Surrogate-model predictions for possibly hypothetical materials (not calculations):

Within ML-r2SCAN, Mg4Co2NiRhAu (P-6m2) is found to have a shear modulus of 49 GPa. orthorhombic CsTiTaO5 (Pnma) was studied in ML-r2SCAN, where its static dielectric constant equals 18.